{"formula": "ReGeSi", "sg": "P4/nmm, No. 129", "xc": "ML-DFT-r2SCAN", "daylight through a 10 nm film [%]": 33.9}
{"formula": "CuHg3IrO5", "sg": "Pc", "xc": "ML-r²SCAN+rVV10", "largest atomic moment [μB]": 0.60}